ML-r²SCAN+rVV10 predicts that Cs3KCa7Te6As4 (space group R3) has a modulus of elasticity in shear of 14 GPa.
ML-r2SCAN predicts that hexagonal Zr2NbAlC2 (space group P6_3/mmc) has a modulus of elasticity in shear of 116 GPa.